Estimated by a model fitted to DFT

Formula  Theory  Work of separation [J/m²]
Ba4Ta2O9 (10-12)/ZnCl2 (110) junction  estimated r2SCAN+rVV10  1